# Surrogate-model predictions for known or invented materials (not calculations)

[ML-HSE06] CaZn₃S₄ (No. 215), (100) slab, from the bulk band edges: electron affinity = 2.85 eV
[ML-r2SCAN+U] MnFe₃O₅ (No. 63), (132) slab, from the bulk band edges: electron affinity = 3.39 eV
[ML-HSE06] Gd₂NiO₄ (No. 139), (001) slab, from the bulk band edges: electron affinity = 2.45 eV
[ML-r2SCAN] SrHg(CeO₃)₂ (No. 15), (100) slab, from the bulk band edges: electron affinity = 2.99 eV
[ML-HSE06] La₆MoO₁₂ (No. 148), (0001) slab, from the bulk band edges: electron affinity = 2.65 eV
[ML-HSE06] Cu2MgIn2Ga5 (Cm), (20-1) surface, from the bulk band edges: electron affinity = 3.58 eV
[ML-HSE06] Ba₅Nb₃O₁₂F (No. 176), (0001) slab, from the bulk band edges: electron affinity = 0.21 eV
[ML-HSE06] ZnS (No. 186), (10-12) slab, from the bulk band edges: electron affinity = 3.51 eV
[ML-HSE06] AgLuSeS (No. 9), (221) slab, from the bulk band edges: electron affinity = 3.61 eV
[ML-HSE06] BiPO₄ (No. 63), (100) slab, from the bulk band edges: electron affinity = 2.88 eV
[ML-HSE06] BaYbNbO(PO₄)₂ (No. 14), (101) slab, from the bulk band edges: electron affinity = 3.23 eV
[ML-r2SCAN+rVV10] Ra₁₄VCuSb₇O₇ (No. 44), (051) slab, from the bulk band edges: electron affinity = 2.00 eV
[ML-r2SCAN+U] CaLaCrO₄ (No. 107), (110) slab, from the bulk band edges: electron affinity = 2.40 eV
[ML-HSE06] Ca2Al2Ga5BiS14 (Imm2), (010) surface, from the bulk band edges: electron affinity = 3.60 eV
[ML-HSE06] ZnBeTe₂ (No. 31), (110) slab, from the bulk band edges: electron affinity = 2.92 eV
[ML-HSE06] K₃SbO₃ (No. 12), (110) slab, from the bulk band edges: electron affinity = -0.03 eV